Compound  Space group  Functional  Direct absorption at 589 nm [per μm]
BaCaZnSe4  P-1  ML-r²SCAN+rVV10 shifted to the HSE06 gap  1.1